amorphous Si72P20B8 oxynitride with 12% N was studied in ML-DFT-r2SCAN (remark: a learned potential made the glass), where its static dielectric constant equals 4.25.
Bi2SeO6 in P42/mnm was studied in ML-DFT-r2SCAN (remark: without LO-TO splitting), where its top optical phonon equals 686 cm⁻¹.
the Ba₈CaSb₆N₁₂ (111) surface in Fd3̄m was studied in ML-DFT-r2SCAN, where its surface energy equals 0.47 J/m².
Within ML-r²SCAN+rVV10, the Cs₂AgZnAsSe (011̄2) surface in P3̄m1 is found to have an ionization potential of 3.34 eV.
Zn2TbNbO6 in I4/m was studied in ML-DFT-r2SCAN, where its hole mass equals 2.05 m_e.
V₅Si₄O₁₃F₂ in P1 was studied in ML-r²SCAN+rVV10, where its bulk modulus equals 76 GPa.
the fluorite-structured SrF₂(111)/Tl(0001) interface was studied in ML-r²SCAN+rVV10 with HSE06 band edges, where its electron barrier equals 3.02 eV.
the C₄H₆DyFS₆ (201̄) surface in C2/m (from the bulk band edges) was studied in ML-DFT-HSE06 (remark: 4f levels left out), where its ionization potential equals 6.30 eV.
MgBe7Al9Te4Se14 in Cmcm was studied in ML-r²SCAN and r²SCAN+rVV10, where its electronic permittivity equals 5.85.
the Ni-W compound NiW₂ in P6₃/mmc was studied in ML-DFT-r2SCAN, where its shear modulus equals 120 GPa.
glassy Ge₉As₁₁Te₈₀ was studied in ML-r²SCAN+D3 (remark: a learned potential made the glass), where its formation energy equals 0.11 eV/atom.
Within ML-DFT-r2SCAN, the strontium scandium zinc nitride SrSc₂Zn₅N₆ in R3̄m is found to have a static permittivity of 30.9.
The Ni–Mg antisite pair in magnesium nickel germanide MgNiGe in Cmmm (charge: 0) was studied in ML-DFT-r2SCAN, where its energy to exchange two nearby atoms equals 1.72 eV.
Li on the Zn site in magnesium zinc oxide MgZnO₂ in P3m1 (in the growth environment that most promotes this defect) was studied in ML-r²SCAN with HSE06 band edges (remark: further charges may be stable), where its formation energy with Fermi level in mid gap equals 0.75 eV.
glassy 71ZrO₂·29Ta₂O₅ was studied in ML-DFT-r2SCAN (remark: a learned potential made the glass), where its static dielectric constant equals 21.6.
Within ML-DFT-HSE06, the strontium hafnium oxide Sr₂Hf₇O₁₆ in R3̄ is found to have an electronic permittivity of 4.01.